- ZnWO4 [P2/c], interstitial H: ML-DD-RSH-CAM (remark: further charges may be stable) transition level above valence band (+1/0) 4.7 eV
- Ag2CdI4 [I-4]: ML-r2SCAN and r2SCAN+rVV10 electronic permittivity 4.6
- Sb2Se3 [R-3m], migration of the Se vacancy, ion charge: -2, path: the easiest: ML-r2SCAN+rVV10 on a learned potential's paths migration barrier 0.7 eV
- Sc2ZnIr8O2 [R-3m]: ML-r2SCAN shear modulus 99 GPa
- InGaN2 (010) [wurtzite (10-10)] on top of rhombohedral Al2O3 (01-12): ML-r2SCAN+rVV10 with HSE06 band edges valence offset (film less substrate) 2.3 eV
- Os(0001) on SrO-ended SrTiO3(001) (cubic perovskite structure): ML-r2SCAN+rVV10 with HSE06 band edges electron barrier 1.7 eV
- CaB2O4 (101) on top of InP (110): ML-r2SCAN+rVV10 with HSE06 band edges valence offset (film less substrate) -3.2 eV
- Th2Ca2Te [R-3m], (11-20) face: ML-r2SCAN+rVV10 work function 3.0 eV